Rough figures, taken from calculations and perturbed at random

Task: estimate the approximate HSE06 result for an extra C atom between lattice sites as a nearest neighbour of the C_i defect in diamond.
Answer: 0/-1 level below the conduction band minimum 0.52 eV

Task: estimate the approximate HSE06 result for carbon substituting for nitrogen paired with oxygen replacing a nitrogen atom in h-BN [P63/mmc].
Answer: binding energy for C_N(0) + O_N(+1) → C_N–O_N(+1) -0.35 eV

Q: What does approximate HSE06 give for the 0 state of the interstitial He atom in Al2O3 (θ-phase)?
A: The migration enthalpy (along [0 1 0]) is 0.74 eV.

Q: What does approximate HSE06 give for substitutional B on the C site adjacent to substitutional Si on the C site in 4H-SiC?
A: The binding energy, neutral complex from neutral partners is 0.59 eV.

Q: What does approximate r2SCAN give for Li interstitial with charge +1 in Si3N4 (β-phase)?
A: The long-range migration barrier (along [0 0 1]) is 0.35 eV.

Q: What does approximate HSE06 give for interstitial H next to interstitial H in zinc-blende ZnSe [F-43m]?
A: The binding energy (positive if they attract) (H_i(-1) + H_i(+1) → H_i–H_i(0)) is 2.82 eV.

Q: What does approximate HSE06 give for Y substituting for Zr next to a single N atom replacing O in monoclinic ZrO2?
A: The thermodynamic +4/+3 level above the valence band is 1.24 eV.

Task: estimate the approximate HSE06 result for a single Mg atom replacing Ga and the Sn-on-Ga substitution on neighbouring sites in beta-Ga2O3 [C2/m].
Answer: transition level above valence band (+1/0) 0.9 eV

Q: What does approximate HSE06 give for Mn on Ga's site next to interstitial F in wurtzite GaN (remark: Mn_Ga–F_i can rearrange into a lower defect)?
A: The ε(0/-1) above the valence band maximum is 1.21 eV.

Task: estimate the approximate HSE06 result for one F atom in an interstitial position in the first coordination shell of a vacancy on the In sublattice in bixbyite In2O3 (remark: v_In–F_i(0) can rearrange into a lower defect; the host may rearrange around v_In–F_i(0); v_In–F_i(-2) can rearrange into a lower defect; the host may rearrange around v_In–F_i(-2); v_In–F_i can rearrange into a lower defect).
Answer: 0/-2 charge-state transition energy above the VBM 1.57 eV

Q: What does approximate r2SCAN give for the +3 state of Mn atom at an interstitial site in zircon, ZrSiO4 (unpaired electrons: 4)?
A: The energy barrier for diffusion (excluding formation) (along [0 0 1]) is 0.56 eV.

Q: What does approximate HSE06 give for a complex of Hf substituting for La and Zr in place of one La atom in hexagonal La2O3 (remark: a level of Hf_La–Zr_La(-1) may be missing)?
A: The transition level below conduction band (0/-1) is 0.71 eV.

Q: What does approximate HSE06 give for the V_O-V_Sn pair in rutile SnO2 (remark: v_O–v_Sn can rearrange into a lower defect; v_Sn can rearrange into a lower defect)?
A: The binding energy (positive if they attract) (v_O(+2) + v_Sn(-3) → v_O–v_Sn(-1)) is 4.03 eV.

Task: estimate the approximate HSE06 result for Lu on Hf's site next to Sc on Hf's site in monoclinic HfO2 (remark: the host may rearrange around Lu_Hf–Sc_Hf(+2); the host may rearrange around Lu_Hf–Sc_Hf(+1)).
Answer: transition level above valence band (+2/+1) 0.36 eV

Task: estimate the approximate HSE06 result for the 1NN complex of substitutional Si on the Ge site with the Ge monovacancy in rutile GeO2 (remark: Si_Ge–v_Ge(-4) may not be converged; Si_Ge–v_Ge can rearrange into a lower defect; v_Ge(-4) may not be converged; v_Ge can rearrange into a lower defect).
Answer: energy released by the reaction Si_Ge(0) + v_Ge(-4) → Si_Ge–v_Ge(-4) 0.35 eV

Q: What does approximate HSE06 give for substitutional Na on the Mg site and Ti substituting for Mg on neighbouring sites in rock-salt MgO?
A: The complex binding energy, Na_Mg(-1) + Ti_Mg(+2) → Na_Mg–Ti_Mg(+1) is 0.67 eV.